## Ba15Ti16SnO48 (space group No. 107)
ML-r2SCAN meta-GGA results
predicted energy gap: 1.8 eV

## PbNi2GeO6 (space group No. 146)
ML-r²SCAN+U results
predicted energy gap: 0.9 eV